| Compound | Symmetry | Case | Functional | Remark | Result |
|---|---|---|---|---|---|
| amorphous Si67Y21B8Al4 oxynitride with 25% N | - | - | ML-r²SCAN with HSE06's shift | a learned potential made the glass; this method failed a lab check | estimated band gap energy by the Tauc method 5.2 eV |
| Cs2(HF)(BF4)F | Cm, #8 | - | ML-DFT (r2SCAN) | - | mh 24 m₀ |
| F impurity in Al at T = 400 K | - | - | ML-DFT (r2SCAN) | - | Gibbs energy of GB segregation -0.8 eV |
| Nb11In2B4S6 | P63/m, #176 | - | ML-DFT (r2SCAN) | - | bare plasma frequency ωpl 2.2 eV |
| EuMgCo3Si5 | P4/mmm, #123 | - | ML-DFT (r2SCAN) | - | estimated band gap Eg 0.0 eV |
| Ca3EuMn4Si16O40 | R3 | - | ML-r²SCAN+U | - | mh 37 m₀ |
| CaCd2As2(0001)/cubic GaN(100) | - | - | ML-r²SCAN+rVV10 with HSE06 band edges | - | barrier height for holes going from CaCd2As2 to GaN 1.3 eV |
| ZrNbONS2 | R3m, #160 | - | ML-HSE06, on the structure from r²SCAN+rVV10 | - | optical dielectric constant ε∞ calculated with HSE06 9 |
| PdCoO2(01-12) on a WP2(021) substrate | - | - | ML-r²SCAN+rVV10 | this method failed a lab check | work of interfacial separation 1.8 J/m^2 |
| δ-Cr | - | nickel dissolved at low concentration | ML-DFT (r2SCAN) | - | enthalpy of solution from the pure element 0.4 eV |
| Ni12RhSb3 | P4/mmm, #123 | - | ML-DFT (r2SCAN) | - | bare plasma frequency ωpl 2.6 eV |
| P-4m2 AlInAs2(100) [zincblende (110)] on F-43m CdS(100) | - | - | ML-r²SCAN+rVV10 | this method failed a lab check | work of interfacial separation 1.0 J/m^2 |